Estimates from a network trained on simulations for possibly hypothetical materials (not simulated directly):

When Au4Ba2K4S12Si3 (I222) is calculated with ML-hybrid DFT (HSE06), the predicted band gap Eg is 2.8 eV.
When the neutral Rb vacancy in rubidium tantalum tungsten sulfide (Rb3Ta3W13S32) (P-6m2) (at the Rb-rich extreme) is calculated with ML-hybrid DFT (HSE06), the formation energy E_f is 2.6 eV.
When CrFeO18S6Sr3 (Pmm2) is calculated with ML-r²SCAN+U and HSE06, the clamped-ion dielectric permittivity ε(∞) is 2.8.
We ran ML-r²SCAN+rVV10 on amorphous Sn–Ti–Ge–S (26 at.% Sn, 7 at.% Ti, 29 at.% Ge and 38 at.% S) (remark: a learned potential made the glass) and found that its ρ is 4.5 g cm⁻³.
When amorphous Si–As–Sb–Te (8 at.% Si, 25 at.% As, 20 at.% Sb and 47 at.% Te) is calculated with ML-r²SCAN+D3 (remark: a learned potential made the glass), the ΔEf is 0.1 eV atom⁻¹.
When intermetallic Ca3FeAu5 (R-3) is calculated with ML-DFT (r2SCAN), the bulk modulus B0 is 71 GPa.
We ran ML-DFT (r2SCAN) on amorphous alumina covered by Bi3In (remark: a learned potential made the glass) and found that its rigid work of separation is 0.3 J m⁻².
When F12H12HfNbO4 (Cc) is calculated with ML-r²SCAN+rVV10, the effective mass of a hole (m*h) is 31 m0.
We ran ML-DFT (r2SCAN) on vanadium aluminum tin carbide (V4AlSnC2) (P-6m2) and found that its predicted band gap Eg is 0.0 eV.
We ran ML-r²SCAN+U on bismuth iron oxide (Bi25FeO40) (R3) (at T = 300 K) and found that its κ_lat without phonon-isotope scattering is 1.0 W/m-K.
We ran ML-r²SCAN+rVV10 with HSE06 band edges on a titanium disilicide (111) (Fddd)/tetragonal potassium tetrafluoroaluminate (102) Schottky contact (remark: this method failed a lab check) and found that its Schottky barrier Φn is 3.2 eV.
When the neutral O vacancy in ordered Sn0.5Ge0.5O2 (Cmcm) (at the O-rich extreme) is calculated with ML-DFT (r2SCAN), the formation energy E_f is 3.6 eV.
We ran ML-DFT (r2SCAN) on amorphous hafnium silicate covered by Mg3La (remark: a learned potential made the glass) and found that its rigid work of separation is 1.9 J m⁻².
We ran ML-r²SCAN+rVV10 on the (101) facet of Ag2CdGeTe4 (I-42m) and found that its surface energy is 0.4 J m⁻².
We ran ML-DFT (r2SCAN) on La2Li2O2TeSe (I222) (at 300 K) and found that its κ_lat without phonon-isotope scattering is 3 W/m-K.
We ran ML-DFT (r2SCAN) on intermetallic LiCd2CoNi8 (I4mm) and found that its plasma frequency ωp is 4.7 eV.